Values estimated by a neural network for possibly hypothetical materials.

Within ML-r2SCAN with HSE06 band edges, ScCo2 on ZnO(0001) (remark: this method failed a lab check) is found to have a Schottky barrier to the conduction band of -0.62 eV.

Within ML-r2SCAN with HSE06 band edges, Nb2Se3 on α-Ga2O3(0001) (remark: this method failed a lab check) is found to have a Schottky barrier to the conduction band of 1.33 eV.

Mo3Ga on AlN(0001) was studied in ML-r2SCAN with HSE06 band edges (remark: this method failed a lab check), where its Schottky barrier to the conduction band equals 2.37 eV.

Within ML-r2SCAN with HSE06 band edges, WRh3 on ZnO(10-10) (remark: this method failed a lab check) is found to have a Schottky barrier to the conduction band of 0.14 eV.